Within ML-r²SCAN, Sc2In in P63/mmc is found to have a √⟨v_F²⟩ of 2.7 ×10⁵ m/s.

Within ML-r²SCAN, NiTa$_4$Zn in I4mm is found to have a √⟨v_F²⟩ of 3.8 ×10⁵ m/s.

Within ML-r²SCAN, CrMoRu$_{12}$Sc$_{10}$W$_3$ in F-43m is found to have a √⟨v_F²⟩ of 3.9 ×10⁵ m/s.

Ga$_6$Sc$_5$Zr in C2/m was studied in ML-r²SCAN, where its √⟨v_F²⟩ equals 4.1 ×10⁵ m/s.

Within ML-r²SCAN, Al$_2$Ru$_{10}$Si$_4$Th$_3$Y in Cm is found to have a √⟨v_F²⟩ of 3.0 ×10⁵ m/s.

Within ML-r²SCAN, Al$_4$OSi$_6$Sr$_{10}$ in Immm is found to have a √⟨v_F²⟩ of 3.2 ×10⁵ m/s.

Mn$_3$Rh$_4$Zr in R-3m was studied in ML-r²SCAN, where its √⟨v_F²⟩ equals 4.0 ×10⁵ m/s.

Ba$_3$Co$_2$Pt in P4/mmm was studied in ML-r²SCAN, where its √⟨v_F²⟩ equals 2.9 ×10⁵ m/s.